## ZrSi2O6 (Pnma)
ML-r2SCAN+rVV10, without spin-orbit coupling, over all directions results
CBM effective mass: 5.1 m0

## Ti4SnC3 (P63/mmc)
ML-r²SCAN results
bulk modulus K: 186 GPa

## a-(Y2O3)0.818(TeO2)0.182
ML-r2SCAN+rVV10 results
remark: a learned potential made the glass
Young's modulus E: 104 GPa

## Fm-3m Rh2P(110) on Pnma TaVO5(100)
ML-r2SCAN+rVV10 results
remark: this method failed a lab check
interfacial work of separation: 0.71 J m-2

## CaAg4In2 (I4/mmm)
ML-r²SCAN results
plasma energy ħω_p: 5.66 eV

## Ag5Bi2O6 (P-31m), neutral vacant O site (VO), μ_O at the O-rich limit
ML-r²SCAN results
formation enthalpy: 1.09 eV

## Sc2In7Ga5Te2S19 (P-1)
ML-r2SCAN+rVV10 results
modulus of rigidity: 22.5 GPa

## Al6Cr21Co5Cu8Si7 (R3m), (11-20) surface plane
ML-r²SCAN results
surface energy σ: 2.05 J m-2